{"compound": "Sn₃Ru₄Ti", "space_group": "I4/mmm, no. 139", "system": "(101) slab", "method": "ML-r2SCAN", "E_surf [J m-2]": 1.79}